Values estimated by a neural network for real and hypothetical materials (not simulated directly)

Task: estimate the ML-r²SCAN+rVV10 result for Y₆IrO₂ (P-62m, no. 189).
Answer: formation energy per atom -1.58 eV/atom

Task: estimate the ML-r²SCAN+rVV10 result for Tl2SiSe3 (P-1).
Answer: modulus of elasticity in shear 8.0 GPa

Task: estimate the ML-r2SCAN result for SmCa₃Cr₄ (P4/mmm, no. 123).
Answer: formation energy per atom 0.18 eV/atom

Q: What does ML-r²SCAN with HSE06 band edges give for the GaN (000-1)/NiAs interface (remark: this method failed a lab check)?
A: The Schottky barrier height for electrons is 1.39 eV.